Estimated by a model fitted to DFT

Compound & Method & Remark & Work of separation W$_{sep}$ [J m-2] \\
\hline
P6/mmm YCu5(11-21) on Pm-3m VTc(110) & ML-predicted r2SCAN+rVV10 & - & 3.67 \\
Li(110) on Sn-ended SrSnO3(010) (orthorhombic perovskite structure) & ML-predicted r2SCAN+rVV10 & this method failed a lab check: a work of adhesion's change between two substrates & 3.09 \\
Cu (001)/LaAlO$_3$ (11$\bar{2}$0) interface & ML-predicted r2SCAN+rVV10 & this method failed a lab check: a work of adhesion's change between two substrates & 1.19 \\
NiAs-type RhTe (10$\bar{1}$0)/β-W (110) & ML-predicted r2SCAN+rVV10 & - & 3.34 \\
TiAl (101)/NaF (001) interface & ML-predicted r2SCAN+rVV10 & this method failed a lab check: a work of adhesion's change between two substrates & 0.47 \\
tetragonal TiAl (101)/B2 HoRh (111) & ML-predicted r2SCAN+rVV10 & - & 3.46 \\
orthorhombic Fe$_3$Al$_2$Si$_4$ (010)/orthorhombic ScSi (010) & ML-predicted r2SCAN+rVV10 & - & 2.71 \\
P6222 NbSi2(0001) on Fdd2 PdF4(010) & ML-predicted r2SCAN+rVV10 & this method failed a lab check: work of separation & 5.15 \\
Sb (0001)/NbN (110) interface & ML-predicted r2SCAN+rVV10 & this method has passed no lab check, and failed one on pairs that react & 1.35 \\
P-3m1 Ag2F(01-11) on P63/mmc Ti(10-11) & ML-predicted r2SCAN+rVV10 & - & 3.86 \\
P6/mmm LaGa2(10-12) on Cmcm YSi(010) & ML-predicted r2SCAN+rVV10 & - & 1.59 \\
413 MAX phase AlTi$_4$N$_3$ (0001)/cubic InAs (100) & ML-predicted r2SCAN+rVV10 & this method failed a lab check: work of separation & 3.29 \\
tetragonal BaMoO$_4$ (112)/orthorhombic Ba$_2$ZnBi$_2$ (110) & ML-predicted r2SCAN+rVV10 & - & 0.43 \\
Fd-3m LiZn(111) on P43212 ZnP2(001) & ML-predicted r2SCAN+rVV10 & this method failed a lab check: work of separation & 1.2 \\
hexagonal Pd$_2$Ge (10$\bar{1}$0)/tetragonal TiAl$_3$ (101) & ML-predicted r2SCAN+rVV10 & - & 3.47 \\
Pm-3m MgAg(100) on Fddd TiSi2(111) & ML-predicted r2SCAN+rVV10 & - & 1.84 \\
Cu$_3$Au (111)/N-terminated Ta$_2$N (11$\bar{2}$1) interface & ML-predicted r2SCAN+rVV10 & this method has passed no lab check, and failed one on pairs that react & 2.05 \\
I4/mmm Hf3Te2(001) on P42/mmc PtS(110) & ML-predicted r2SCAN+rVV10 & this method failed a lab check: work of separation & 0.64 \\
tetragonal Zr$_2$Si (101)/cubic NbO (100) & ML-predicted r2SCAN+rVV10 & - & 3.08 \\
cubic BeS (110)/tetragonal SnO$_2$ (101) & ML-predicted r2SCAN+rVV10 & - & 2.03 \\
hexagonal MoTe$_2$ (0001)/trigonal BaMg$_2$Bi$_2$ (0001) & ML-predicted r2SCAN+rVV10 & - & 0.36 \\
P-6m2 WC(10-10) on P42/mnm CoGa3(001) & ML-predicted r2SCAN+rVV10 & - & 3.83 \\
hexagonal MoN (10$\bar{1}$0)/tetragonal YSi$_2$ (001) & ML-predicted r2SCAN+rVV10 & - & 2.78 \\
face-centered cubic Ag (111)/orthorhombic BaCO$_3$ (100) & ML-predicted r2SCAN+rVV10 & this method failed a lab check: work of separation & 0.54 \\